BaTixGe1−xO3 (x = 0.75)/KNbO3 heterojunction grown on SrTiO3(001)
functional: an ML model of a dielectric-dependent hybrid + SOC
remark: this method failed a lab check
CBM of KNbO3 relative to BaTi0.75Ge0.25O3: -0.63 eV

β-(InxGa1−x)2O3 (x = 0.25)/β-Ga2O3 heterojunction grown on β-Ga2O3(010)
functional: an ML model of a dielectric-dependent hybrid + SOC
remark: this method failed a lab check
CBM of β-Ga2O3 relative to β-In0.5Ga1.5O3: 0.50 eV

SrHfxTi1−xO3 (x = 0.75)/KTaO3 heterojunction grown on SrZr0.25Sn0.75O3(001)
functional: an ML model of a dielectric-dependent hybrid + SOC
remark: this method failed a lab check
CBM of KTaO3 relative to SrHf0.75Ti0.25O3: -0.99 eV

LaInxLu1−xO3 (x = 0.25)/K0.5Ag0.5Ta0.25Nb0.75O3 heterojunction grown on PbSnO3(001)
functional: an ML model of a dielectric-dependent hybrid + SOC
remark: this method failed a lab check
CBM of K0.5Ag0.5Ta0.25Nb0.75O3 relative to LaIn0.25Lu0.75O3: -3.36 eV

β-(AlxGa1−x)2O3 (x = 0.625)/β-Al1.5In0.25Ga0.25O3 heterojunction grown on β-Al0.5In0.25Ga1.25O3(−201)
functional: an ML model of a dielectric-dependent hybrid + SOC
remark: this method failed a lab check
CBM of β-Al1.5In0.25Ga0.25O3 relative to β-Al1.25Ga0.75O3: 0.01 eV

BaxSr1−xHfO3 (x = 0.5)/PbHfO3 heterojunction grown on LaAl0.5Ga0.5O3(001)
functional: an ML model of a dielectric-dependent hybrid + SOC
remark: this method failed a lab check
CBM of PbHfO3 relative to Ba0.5Sr0.5HfO3: -1.49 eV

SrZrxSn1−xO3 (x = 0.25)/LaScO3 heterojunction grown on Sr0.5Ca0.5ZrO3(001)
functional: an ML model of a dielectric-dependent hybrid + SOC
remark: this method failed a lab check
CBM of LaScO3 relative to SrZr0.25Sn0.75O3: 1.44 eV

BaSnO3/K0.5Ag0.5TaO3 on Ba0.5Pb0.5SnO3(001)
functional: an ML model of a dielectric-dependent hybrid + SOC
remark: this method failed a lab check
CBM of K0.5Ag0.5TaO3 relative to BaSnO3: 0.87 eV

β-Al0.5In0.25Ga1.25O3/β-(AlxGa1−x)2O3 (x = 0.75) heterojunction grown on β-Ga2O3(001)
functional: an ML model of a dielectric-dependent hybrid + SOC
remark: this method failed a lab check
CBM of β-Al1.5Ga0.5O3 relative to β-Al0.5In0.25Ga1.25O3: 1.07 eV

β-AlxIn1−xGaO3 (x = 0.5)/β-AlxIn1−xGaO3 (x = 0.75) heterojunction grown on β-AlGaO3(−201)
functional: an ML model of a dielectric-dependent hybrid + SOC
remark: this method failed a lab check
CBM of β-Al0.75In0.25GaO3 relative to β-Al0.5In0.5GaO3: 0.49 eV

β-(InxGa1−x)2O3 (x = 0.125)/β-(AlxGa1−x)2O3 (x = 0.625) heterojunction grown on β-AlIn0.25Ga0.75O3(001)
functional: an ML model of a dielectric-dependent hybrid + SOC
remark: this method failed a lab check
CBM of β-Al1.25Ga0.75O3 relative to β-In0.25Ga1.75O3: 1.31 eV

YLuO3/SrZrxTi1−xO3 (x = 0.25) heterojunction grown on KTaO3(001)
functional: an ML model of a dielectric-dependent hybrid + SOC
remark: this method failed a lab check
CBM of SrZr0.25Ti0.75O3 relative to YLuO3: -3.04 eV

NaSbO3/SrGeO3 heterojunction grown on SrTiO3(001)
functional: an ML model of a dielectric-dependent hybrid + SOC
remark: this method failed a lab check
CBM of SrGeO3 relative to NaSbO3: -0.30 eV

LaAlxSc1−xO3 (x = 0.75)/KTaxSb1−xO3 (x = 0.5) heterojunction grown on AgNbO3(001)
functional: an ML model of a dielectric-dependent hybrid + SOC
remark: this method failed a lab check
CBM of KTa0.5Sb0.5O3 relative to LaAl0.75Sc0.25O3: -1.16 eV

La0.5Bi0.5Lu0.5Y0.5O3/KNbO3 heterojunction grown on LaScO3(001)
functional: an ML model of a dielectric-dependent hybrid + SOC
remark: this method failed a lab check
CBM of KNbO3 relative to La0.5Bi0.5Lu0.5Y0.5O3: -1.96 eV

SrSnxTi1−xO3 (x = 0.25)/KTaO3 heterojunction grown on KTaO3(001)
functional: an ML model of a dielectric-dependent hybrid + SOC
remark: this method failed a lab check
CBM of KTaO3 relative to SrSn0.25Ti0.75O3: -0.12 eV

PbHf0.25Ge0.75O3/CaSnO3 on SrHf0.5Sn0.5O3(001)
functional: an ML model of a dielectric-dependent hybrid + SOC
remark: this method failed a lab check
CBM of CaSnO3 relative to PbHf0.25Ge0.75O3: 0.20 eV

SrxCa1−xSnO3 (x = 0.5)/NaTaO3 heterojunction grown on BaZrO3(001)
functional: an ML model of a dielectric-dependent hybrid + SOC
remark: this method failed a lab check
CBM of NaTaO3 relative to Sr0.5Ca0.5SnO3: 0.26 eV

β-Al1.25In0.25Ga0.5O3/β-In0.25Ga1.75O3 on β-Al0.75Ga1.25O3(001)
functional: an ML model of a dielectric-dependent hybrid + SOC
remark: this method failed a lab check
CBM of β-In0.25Ga1.75O3 relative to β-Al1.25In0.25Ga0.5O3: -0.85 eV

LaAlxLu1−xO3 (x = 0.5)/SrSnO3 heterojunction grown on PbHfO3(001)
functional: an ML model of a dielectric-dependent hybrid + SOC
remark: this method failed a lab check
CBM of SrSnO3 relative to LaAl0.5Lu0.5O3: -3.18 eV

Ba0.5Sr0.5Ti0.5Ge0.5O3/BiGaO3 on AgNbO3(001)
functional: an ML model of a dielectric-dependent hybrid + SOC
remark: this method failed a lab check
CBM of BiGaO3 relative to Ba0.5Sr0.5Ti0.5Ge0.5O3: -0.44 eV

LaxBi1−xInO3 (x = 0.5)/PbZrxSn1−xO3 (x = 0.75) heterojunction grown on K0.5Ag0.5TaO3(001)
functional: an ML model of a dielectric-dependent hybrid + SOC
remark: this method failed a lab check
CBM of PbZr0.75Sn0.25O3 relative to La0.5Bi0.5InO3: -0.89 eV

PbTiO3/LaGaxIn1−xO3 (x = 0.5) heterojunction grown on Sr0.5Ca0.5Hf0.25Sn0.75O3(001)
functional: an ML model of a dielectric-dependent hybrid + SOC
remark: this method failed a lab check
CBM of LaGa0.5In0.5O3 relative to PbTiO3: 1.86 eV

β-Al0.25In0.25Ga1.5O3/β-AlGaO3 heterojunction grown on β-Al0.5Sc1.5O3(−201)
functional: an ML model of a dielectric-dependent hybrid + SOC
remark: this method failed a lab check
CBM of β-AlGaO3 relative to β-Al0.25In0.25Ga1.5O3: 0.87 eV

Ba0.5Pb0.5Hf0.5Ti0.5O3/SrZrxHf1−xO3 (x = 0.5) heterojunction grown on SrHf0.75Ti0.25O3(001)
functional: an ML model of a dielectric-dependent hybrid + SOC
remark: this method failed a lab check
CBM of SrZr0.5Hf0.5O3 relative to Ba0.5Pb0.5Hf0.5Ti0.5O3: 1.60 eV

CaSnO3/Ba0.5Pb0.5SnO3 on SrHfO3(001)
functional: an ML model of a dielectric-dependent hybrid + SOC
remark: this method failed a lab check
CBM of Ba0.5Pb0.5SnO3 relative to CaSnO3: -0.69 eV

AgTaO3/BiGaxSc1−xO3 (x = 0.25) heterojunction grown on PrScO3(001)
functional: an ML model of a dielectric-dependent hybrid + SOC
remark: this method failed a lab check
CBM of BiGa0.25Sc0.75O3 relative to AgTaO3: 0.37 eV

β-AlxIn1−xGaO3 (x = 0.5)/β-(AlxGa1−x)2O3 (x = 0.125) heterojunction grown on β-Al0.75Ga1.25O3(010)
functional: an ML model of a dielectric-dependent hybrid + SOC
remark: this method failed a lab check
CBM of β-Al0.25Ga1.75O3 relative to β-Al0.5In0.5GaO3: 0.45 eV

BaHfxSn1−xO3 (x = 0.5)/LaxY1−xInO3 (x = 0.5) heterojunction grown on LaScO3(001)
functional: an ML model of a dielectric-dependent hybrid + SOC
remark: this method failed a lab check
CBM of La0.5Y0.5InO3 relative to BaHf0.5Sn0.5O3: -1.29 eV

Ca0.5Pb0.5Zr0.5Hf0.5O3/NaTaO3 heterojunction grown on SrTiO3(001)
functional: an ML model of a dielectric-dependent hybrid + SOC
remark: this method failed a lab check
CBM of NaTaO3 relative to Ca0.5Pb0.5Zr0.5Hf0.5O3: -1.38 eV

KTaO3/SrHfO3 heterojunction grown on La0.5Y0.5ScO3(001)
functional: an ML model of a dielectric-dependent hybrid + SOC
remark: this method failed a lab check
CBM of SrHfO3 relative to KTaO3: 2.35 eV

β-Al0.75In0.25GaO3/β-Al0.5Ga1.5O3 on β-Al0.25Ga1.75O3(−201)
functional: an ML model of a dielectric-dependent hybrid + SOC
remark: this method failed a lab check
CBM of β-Al0.5Ga1.5O3 relative to β-Al0.75In0.25GaO3: -0.17 eV